formula & space group & case & method & remark & result \\
\hline
Rb2Ba2Se3 & Pmm2 & - & ML-G0W0 with spin-orbit coupling & - & predicted band gap Eg 3.46 eV \\
ZrZnK2Se4 & Fddd & - & ML-r2SCAN+rVV10 & - & electron band mass 1.39 m0 \\
melt-quenched amorphous Ga0.75Te0.22Se0.03 & - & - & ML-r2SCAN+D3 & a learned potential made the glass & ΔEf -0.33 eV atom⁻¹ \\
In2MgGeP4 & I-42m & (110) surface & ML-r2SCAN+rVV10 & - & ionization energy 5.61 eV \\
Cd3CaRb2Si2As6 & P-1 & cadmium vacancy (VCd), under the most favorable growth conditions for the defect & ML-r2SCAN+rVV10 with HSE06 band edges & further charges may be stable & formation energy for EF in the middle of the band gap 0.51 eV \\
La2SbSe5Br & Pnma & - & ML-HSE & - & predicted band gap Eg 1.46 eV \\
amorphous Ge41As29Se30 & - & - & ML-r²SCAN & a learned potential made the glass & dielectric constant κ (static) 19.2 \\
AgLaOS(102) grown on TiO2(101) (P42/mnm) & - & - & ML-r2SCAN+rVV10 with HSE06 band edges & - & valence band offset (AgLaOS relative to TiO2) 1.55 eV \\
Al2MgSe4 & Pnma & selenium vacancy (VSe) & ML-DD-RSH-CAM & further charges may be stable & charge-state transition level (+/0) referenced to the VBM 2.27 eV \\
La4RuZn2 & C2/m & (11-1) surface & ML-r²SCAN & - & surface formation energy 0.76 J/m2 \\
Ho(0001) on top of ZrRh3(110) & - & - & ML-r2SCAN+rVV10 & this method failed a lab check & interface separation energy 4.69 J/m2 \\
β-In0.5Ga1.5O3/β-Al0.5In0.5GaO3 on β-Al0.25In0.25Ga1.5O3(010) & - & - & an ML model of a dielectric-dependent hybrid + SOC & this method failed a lab check & valence band offset (β-In0.5Ga1.5O3 relative to β-Al0.5In0.5GaO3) -0.16 eV \\
PdMg2F6 & P42/mnm & - & ML-HSE & - & electronic dielectric constant 2.26 \\
Li(110) on WO3(001) (monoclinic tungsten trioxide structure) & - & - & ML-r2SCAN+rVV10 with HSE06 band edges & - & Schottky barrier height for electrons 0.03 eV \\
In3Zr2Sc3 & P63/mcm & (10-12) surface & ML-r²SCAN & - & WF 3.86 eV \\
Cs2Al2Se9As2 & P-1 & - & ML-r²SCAN & - & bulk modulus 11.7 GPa \\
Al0.25In0.75As/In0.4375Al0.0625Ga0.5As0.875Sb0.125 heterostructure, strained to In0.375Al0.625As (001) & - & - & ML-HSE06 + SOC & this method failed a lab check & valence band offset (In0.75Al0.25As relative to In0.4375Al0.0625Ga0.5As0.875Sb0.125) -0.20 eV \\
NiMgAs & Pnma & - & ML-r²SCAN & - & bulk modulus 107 GPa \\
amorphous SiO2/HfO2 with an oxide layer of 50% Eu and 50% P & - & - & ML-r²SCAN & a learned potential made the glass; this method failed a lab check; the HfO2 is largely crystalline & Vth shift -0.412 V \\
Rh2InCrAlCa & P-62m & neutral indium vacancy (VIn), under indium-rich conditions & ML-r²SCAN & - & E_form 2.05 eV \\
Sc12Hf2Zn7 & P-3 & (0001) surface & ML-RPBE & - & energy of hydrogen adsorption with the revised Perdew–Burke–Ernzerhof (RPBE) functional -0.95 eV \\
NdMoN3 & Pna21 & - & ML-r2SCANh & - & static k value 51.3 \\
ThP2O7 & Cmcm & - & ML-r²SCAN & - & effective mass (holes) 3.5 m0 \\
PdS & P42/m & N on S's site & ML-HSE & further charges may be stable & charge-state transition level (+/0) referenced to the VBM 0.33 eV \\
TiN/Si(111) interface, with P segregation & - & - & ML-r2SCAN with HSE06 band edges & this method failed a lab check & Schottky barrier height for electrons 0.38 eV \\
VLa31 & I4/mmm & - & ML-r²SCAN & - & shear elastic modulus 13.8 GPa \\
Li2BaGeTe4 & I222 & (010) surface & an ML model of the study of adsorption in HSE06+D4 (starting from r2SCAN's structures) & - & energy of adsorption of hydrogen from D4-corrected HSE06 0.83 eV \\
Cr2BiSbRu2O10 & Fmmm & - & ML-HSE & - & predicted band gap Eg 0.62 eV \\
SrAgP & P6$_3$/mmc & Ho on the Ag site & ML-r2SCAN with HSE06 band edges & further charges may be stable; 4f levels left out & charge-state transition level (+/0) referenced to the VBM 0.74 eV \\
Cr2YGdO8 & I-4m2 & (105) surface, from the bulk band edges & ML-r2SCAN+U & - & ionization energy 5.56 eV \\
Ta2GaC(0001) deposited on ZrS2(0001) & - & - & ML-r2SCAN+rVV10 with HSE06 band edges & this method failed a lab check & Schottky barrier height for electrons 0.19 eV \\
Tl(0001) bonded to MgF2(110) & - & - & ML-r2SCAN+rVV10 with HSE06 band edges & - & Schottky barrier height for electrons 2.09 eV \\